# Output of a DFT surrogate for materials that may not exist

ML-DFT (r2SCAN) run on Zr3NbN4 (space group R-3m), (11-20) surface finished: vacuum work function = 2.65 eV